## SnIr in P6₃/mmc, No. 194, Ir_Sn + Sn_Ir antisite pair, charge: 0
ML-r²SCAN results
antisite pair formation energy (nearby sites): 3.22 eV

## V₂Ti₄C₅ in C2/m, No. 12
ML-r²SCAN results
intrinsic resistivity at 300 K: 28.3 μΩ-cm

## ZnS₀.₂₅Se₀.₁₂₅Te₀.₆₂₅/AlAs₀.₂₅Sb₀.₇₅ heterojunction (substrate: InP(001))
ML-HSE06 + spin-orbit coupling results
remark: this method failed a lab check
conduction band offset Ec(AlAs₀.₂₅Sb₀.₇₅) − Ec(ZnS₀.₂₅Se₀.₁₂₅Te₀.₆₂₅): 0.06 eV

## ZnWO₄ (010) [P2/c]/KI (100) [Fm3̄m]
ML-r2SCAN+rVV10 with HSE06 band edges results
valence band offset Ev(ZnWO₄) − Ev(KI): -1.45 eV

## ZrRu (110) [Pm3̄m]/CaF₂ (110) [Fm3̄m] interface
ML-r2SCAN+rVV10 with HSE06 band edges results
remark: this method failed a lab check
Schottky barrier height for electrons: 2.35 eV

## Mo(110) on HfGeO4(001) (scheelite structure)
ML-r2SCAN+rVV10 with HSE06 band edges results
Schottky barrier height for electrons: 1.95 eV

## U2GeS4 in Cmc21
ML-r²SCAN results
hole eff. mass: 4.0 m_0

## Ni₂CaSb₂ in I4/mmm, No. 139
ML-PBEsol results
intrinsic resistivity at 300 K: 23.5 μΩ-cm